These calculated values have been blurred a little, so none is exact

compound, system, functional, result
monoclinic HfO2, As(i)^-1, approximate r2SCAN, kinetic barrier to long-range diffusion (within the (1 0 0) plane) 1.67 eV
bixbyite In2O3, single O interstitial with an interstitial O atom as its nearest neighbour, approximate HSE06, complex binding energy for total charge 0 -0.18 eV